# Learned estimates of DFT results for possibly hypothetical materials

Sr$_{2}$ZnRhO$_{5}$ (Cmc2$_{1}$, orthorhombic), Co substituting for Rh, in the growth that favours it most / ML-r2SCAN with HSE06 band edges (remark: further charges may be stable) / defect formation energy at mid-gap 0.54 eV